# Surrogate-model predictions (not simulated directly)

[ML-r²SCAN] orthorhombic Na4B15P5 (No. 33): stiffness coefficient c12 = 27 GPa
[ML-r²SCAN] tetragonal YbMn4Al8 (No. 139): stiffness coefficient c12 = 19 GPa